Machine-learning estimates, not calculations

Formula	Theory	W_sep [J/m²]
body-centered cubic tungsten (100)/praseodymium dihydride (110) junction	ML-r²SCAN+rVV10	2.8
Rb2Se3 (010)/manganese selenide (100) junction	ML-r²SCAN+rVV10	0.6
Pm-3m NdZn(111) on P63/mmc Co(10-11)	ML-r²SCAN+rVV10	3.2
titanium aluminide (110)/iridium (110) junction	ML-r²SCAN+rVV10	5.8
P63mc Ru7B3(10-10) on P-3m1 PtSe2(0001)	ML-r²SCAN+rVV10	1.7
PtIn2 (111)/hafnium ditelluride (0001) junction	ML-r²SCAN+rVV10	0.6
Cr5B3 (001)/yttrium phosphide (100) junction	ML-r²SCAN+rVV10	3.5
Fm-3m K2SnCl6(100) on R-3m BaSiF6(10-10)	ML-r²SCAN+rVV10	0.5